Neural-network predictions for real and hypothetical materials:

Q: What does ML-r²SCAN give for a film of TiAl3 on SiGe(110)?
A: The γ_int is 1.04 J m-2.

Task: estimate the ML-r²SCAN+rVV10 with HSE06 band edges result for Bi(0001) in contact with zircon-type ZrSiO4(100).
Answer: n-type barrier height 1.91 eV

Task: estimate the ML-r²SCAN+rVV10 result for the hexagonal K3P(10-10)/rhombohedral AgScO2(01-12) interface (remark: this method failed a lab check).
Answer: ideal work of separation (W_sep) 0.56 J m-2

Task: estimate the ML-r²SCAN+rVV10 with HSE06 band edges result for rhombohedral B(10-11) covered by hexagonal MoN(11-20) (remark: this method failed a lab check).
Answer: n-type barrier height 1.44 eV

Task: estimate the ML-HSE06 + SOC result for the junction between SiGe (Ge fraction 0.5625) and SiGe (Ge fraction 0.71875) on Si0.5Ge0.5(001) (remark: this method failed a lab check).
Answer: hole barrier from Si0.4375Ge0.5625 into Si0.28125Ge0.71875 -0.17 eV

Q: What does an ML model of a dielectric-dependent hybrid + SOC give for the junction between KTaO3 and SrGeO3 on NaNbO3(001) (remark: this method failed a lab check)?
A: The hole barrier from KTaO3 into SrGeO3 is -0.43 eV.

Q: What does ML-r²SCAN give for HLi2 (C222)?
A: The resistivity ρ at 300 K is 15.3 μΩ-cm.

Q: What does ML-r²SCAN+rVV10 with HSE06 band edges give for 6H SiC(0001)B covered by cubic MgRh2O4(110)?
A: The hole barrier from MgRh2O4 into SiC is -0.41 eV.

Q: What does ML-r²SCAN give for Ti5Cr5As2P3C5 (P-3m1)?
A: The plasma frequency ω_p is 1.96 eV.

Task: estimate the ML-r²SCAN+rVV10 result for non-crystalline Ge28Sb18As10Se44 (remark: a learned potential made the glass).
Answer: Young modulus 26.3 GPa

Task: estimate the ML-r²SCAN result for Cu3IrY4 (Im-3m).
Answer: modulus of rigidity 37.8 GPa

Task: estimate the ML-r²SCAN+rVV10 result for non-crystalline Hf0.53Nb0.23Zr0.24O1.7N0.277 (remark: a learned potential made the glass).
Answer: Young modulus 142 GPa

Task: estimate the ML-r²SCAN+rVV10 result for Fm-3m Al(111) on P-3m1 Sb2Te(0001), fit 2 (remark: this method failed a lab check).
Answer: ideal work of separation (W_sep) 0.61 J m-2

Task: estimate the ML-r²SCAN result for Al2AuPd6 (Fmmm).
Answer: modulus of rigidity 51 GPa

Task: estimate the ML-r²SCAN result for Ga2Ir6Sn5 (P-62m) (remark: without LO-TO splitting).
Answer: ω_max(Γ) 244 cm-1

Task: estimate the ML-r²SCAN result for CsSc4Se3(01-15) (R-3m).
Answer: surface energy γ 0.46 J m-2

Task: estimate the ML-HSE06 result for CrS3 (Ama2).
Answer: predicted band-gap energy 1.43 eV

Q: What does ML-r²SCANh give for Zr3Sn7O20 (Cmmm)?
A: The static relative permittivity is 14.1.

Task: estimate the ML model of a dielectric-dependent hybrid + SOC result for the junction between AgNbO3 and BaZrO3 on Ba0.5Sr0.5ZrO3(001) (remark: this method failed a lab check).
Answer: hole barrier from AgNbO3 into BaZrO3 1.00 eV

Q: What does ML-r²SCAN with HSE06 band edges give for YSe on Ga2AsP(001) (remark: this method failed a lab check)?
A: The n-type barrier height is 1.16 eV.

Q: What does ML-r²SCAN give for a neutral S vacancy in MgGaCrS4 (Imma) (S-rich)?
A: The energy of formation is 3.02 eV.

Task: estimate the ML-HSE06 + SOC result for the junction between Al0.4375Ga0.5625As0.75P0.25 and SiGe (Ge fraction 0.34375) on Ge0.90625Sn0.09375(001) (remark: this method failed a lab check).
Answer: electron barrier from Al0.4375Ga0.5625As0.75P0.25 into Si0.65625Ge0.34375 -0.62 eV

Task: estimate the ML-HSE06 result for Ca3Mn4O12Zn (P212121).
Answer: clamped-ion dielectric permittivity ε(∞) 6.12

Task: estimate the ML-r²SCAN+rVV10 with HSE06 band edges result for an Ag(111) contact to ML ZrS2 (remark: this method failed a lab check).
Answer: n-type barrier height 0.29 eV